These calculated values have been blurred a little, so none is exact.

With the approximate r²SCAN functional, the energy at the substitutional site in the sixth Si atomic layer relative to the main interface site for Pb incorporated on Ge or Si sites at the boundary between the Si0.5Ge0.5 layer and the underlying Si(001) (incorporated dose: 1.69x10^14 at/cm2) (remark: the alloy is an ordered stand-in) works out to 0.1 eV.
The approximate r²SCAN ΔE vs. main interface site (As site, In0.25Ga0.75As atomic layer 1) for phosphorus occupying the arsenic site at the boundary between the In0.25Ga0.75As layer and the underlying GaAs(001) (incorporated dose: 1.56x10^14 at/cm2) is 0.0 eV.
Checked the approximate HSE energy difference, bulk interstitial in Al0.25Ga0.75As minus principal interface site for Cl as an interstitial at the interface of Al0.25Ga0.75As on GaAs(001) (1.56×10¹⁴ per cm²) and got 0.1 eV.
The energy difference ΔE (Si site in the bulk-like region of Si0.5Ge0.5 minus main interfacial site) that approximate r²SCAN assigns to Sb incorporated on Ge or Si sites at the boundary between the Si0.5Ge0.5 layer and the underlying Si(111) (incorporated dose: 1.95x10^14 at/cm2) (remark: the alloy is an ordered stand-in) is 0.1 eV.
Based on approximate r²SCAN, the energy on the substitutional site in the first atomic layer of Si relative to the main interface site for C in place of Ge or Si at the interface of Si0.5Ge0.5 on Si(111) (1.95×10¹⁴ per cm²) (remark: the alloy is an ordered stand-in) is estimated at about 0.1 eV.
The energy on the substitutional site in the first atomic layer of Ge relative to the main interface site obtained with approximate HSE for In_Ge or In_Si at the Ge/Si0.25Ge0.75(001) heterointerface (incorporated dose: 1.59x10^14 at/cm2) (remark: the alloy is an ordered stand-in) is about 0.00 eV.
For the fluorine interstitial defect at the interface formed by Si0.5Ge0.5 on the (001) face of silicon (incorporated dose: 1.69x10^14 at/cm2) (remark: the alloy is an ordered stand-in), the energy difference, interstitial in the Si interior minus principal interface site at the approximate HSE level of theory is 0.0 eV.
Note that the approximate HSE site energy when replacing gallium in the second atomic layer of In0.5Ga0.5As, with the main interface site taken as zero for Fe in place of Al, Ga or In at the interface of In0.5Al0.5As on In0.5Ga0.5As(001) (1.44×10¹⁴ per cm²) is about -0.01 eV.
Based on approximate r²SCAN, the energy difference ΔE (Ga site in the bulk-like region of Al0.25Ga0.75N minus main interfacial site) for Zn substituting for Al or Ga at the Al0.25Ga0.75N/GaN(0001) interface (incorporated dose: 2.85x10^14 at/cm2) is estimated at about 0.08 eV.
Evaluating the energy of the substitutional solute deep inside the Si region, relative to the primary interface site for S incorporated on Ge or Si sites at the boundary between the Si0.75Ge0.25 layer and the underlying Si(110) (incorporated dose: 1.19x10^14 at/cm2) (remark: the alloy is an ordered stand-in) with approximate r²SCAN gives about 0.08 eV.
Modelling Zn substituting for Ga or In at the In0.25Ga0.75N/GaN(0001) interface (incorporated dose: 2.85x10^14 at/cm2) with approximate r²SCAN, one finds that the site energy when replacing indium in the second atomic layer of In0.25Ga0.75N, with the main interface site taken as zero is 0.0 eV.
Approximate r²SCAN ΔE vs. main interface site (In site, In0.5Ga0.5As atomic layer 8) for Ge replacing Al, Ga or In at the interface of In0.5Al0.5As grown on (001) In0.5Ga0.5As (incorporated dose: 1.44x10^14 at/cm2): -0.02 eV.
Based on approximate HSE, the energy difference (In site in the 3rd atomic plane of InP minus main interface site) for Sc substituting for Ga or In at the In0.5Ga0.5As/InP(001) interface (incorporated dose: 1.43x10^14 at/cm2) is estimated at about -0.05 eV.
The approximate r²SCAN number for the energy difference (Si site in the 3rd atomic plane of Si0.75Ge0.25 minus main interface site) of substitutional Te on Ge or Si sites at the Si/Si0.75Ge0.25(001) heterointerface (incorporated dose: 1.66x10^14 at/cm2) (remark: the alloy is an ordered stand-in) is about 0.09 eV.
In the case of Bi in place of N at the interface of AlN on GaN(0001) (2.85×10¹⁴ per cm²), the energy difference ΔE (N site in the bulk-like region of GaN minus main interfacial site) from approximate r²SCAN is 0.0 eV.
